## SrHfO3–YScO3 heterointerface grown on SrTiO3(001)
an ML model of a dielectric-dependent hybrid + SOC results
remark: this method failed a lab check
conduction band offset E_c(YScO3) − E_c(SrHfO3): 0.95 eV

## KNbO3–PbTi0.25Ge0.75O3 heterointerface grown on SrTiO3(001)
an ML model of a dielectric-dependent hybrid + SOC results
remark: this method failed a lab check
conduction band offset E_c(PbTi0.25Ge0.75O3) − E_c(KNbO3): 0.65 eV

## β-(Al0.75Ga0.25)2O3–β-Al0.75In0.25GaO3 heterointerface grown on β-AlIn0.25Ga0.75O3(−201)
an ML model of a dielectric-dependent hybrid + SOC results
remark: this method failed a lab check
conduction band offset E_c(β-Al0.75In0.25GaO3) − E_c(β-Al1.5Ga0.5O3): -0.69 eV

## β-(Al0.25Ga0.75)2O3–β-Al1.25In0.5Ga0.25O3 heterointerface grown on β-Al2S3(001)
an ML model of a dielectric-dependent hybrid + SOC results
remark: this method failed a lab check
conduction band offset E_c(β-Al1.25In0.5Ga0.25O3) − E_c(β-Al0.5Ga1.5O3): -0.06 eV

## β-In0.5Ga1.5O3/β-Al0.5In0.25Ga1.25O3 on β-Lu0.25Al1.75O3(001)
an ML model of a dielectric-dependent hybrid + SOC results
remark: this method failed a lab check
conduction band offset E_c(β-Al0.5In0.25Ga1.25O3) − E_c(β-In0.5Ga1.5O3): 0.63 eV

## KNbO3–SrHf0.25Ti0.75O3 heterointerface grown on SrSnO3(001)
an ML model of a dielectric-dependent hybrid + SOC results
remark: this method failed a lab check
conduction band offset E_c(SrHf0.25Ti0.75O3) − E_c(KNbO3): 0.69 eV

## BaTiO3–PbSnO3 heterointerface grown on KTaO3(001)
an ML model of a dielectric-dependent hybrid + SOC results
remark: this method failed a lab check
conduction band offset E_c(PbSnO3) − E_c(BaTiO3): 0.25 eV

## β-Al0.75In0.25GaO3–β-Al0.75In0.5Ga0.75O3 heterointerface grown on β-Al1.5Ga0.5O3(001)
an ML model of a dielectric-dependent hybrid + SOC results
remark: this method failed a lab check
conduction band offset E_c(β-Al0.75In0.5Ga0.75O3) − E_c(β-Al0.75In0.25GaO3): -0.48 eV

## PbHfO3/Sr0.5Pb0.5HfO3 on SrTiO3(001)
an ML model of a dielectric-dependent hybrid + SOC results
remark: this method failed a lab check
conduction band offset E_c(Sr0.5Pb0.5HfO3) − E_c(PbHfO3): 0.80 eV

## NaSbO3/SrHf0.25Ti0.75O3 on LaAlO3(001)
an ML model of a dielectric-dependent hybrid + SOC results
remark: this method failed a lab check
conduction band offset E_c(SrHf0.25Ti0.75O3) − E_c(NaSbO3): 0.89 eV

## β-AlGaO3/β-AlIn0.25Ga0.75O3 on β-Al0.25In0.25Ga1.5O3(001)
an ML model of a dielectric-dependent hybrid + SOC results
remark: this method failed a lab check
conduction band offset E_c(β-AlIn0.25Ga0.75O3) − E_c(β-AlGaO3): -0.32 eV

## YScO3/AgTaO3 on BiScO3(001)
an ML model of a dielectric-dependent hybrid + SOC results
remark: this method failed a lab check
conduction band offset E_c(AgTaO3) − E_c(YScO3): -2.59 eV

## β-Ga2O3/β-Al0.25Ga1.75O3 on β-In0.25Ga1.75O3(010)
an ML model of a dielectric-dependent hybrid + SOC results
remark: this method failed a lab check
conduction band offset E_c(β-Al0.25Ga1.75O3) − E_c(β-Ga2O3): 0.22 eV

## Ba0.5Ca0.5HfO3–K0.5Na0.5Ta0.5Nb0.5O3 heterointerface grown on CaZrO3(001)
an ML model of a dielectric-dependent hybrid + SOC results
remark: this method failed a lab check
conduction band offset E_c(K0.5Na0.5Ta0.5Nb0.5O3) − E_c(Ba0.5Ca0.5HfO3): -2.26 eV

## KNb0.75Sb0.25O3/SrHf0.5Ti0.5O3 on La0.5Bi0.5ScO3(001)
an ML model of a dielectric-dependent hybrid + SOC results
remark: this method failed a lab check
conduction band offset E_c(SrHf0.5Ti0.5O3) − E_c(KNb0.75Sb0.25O3): 1.51 eV

## Sr0.5Pb0.5Zr0.5Sn0.5O3–AgTa0.5Nb0.5O3 heterointerface grown on BaTiO3(001)
an ML model of a dielectric-dependent hybrid + SOC results
remark: this method failed a lab check
conduction band offset E_c(AgTa0.5Nb0.5O3) − E_c(Sr0.5Pb0.5Zr0.5Sn0.5O3): -1.54 eV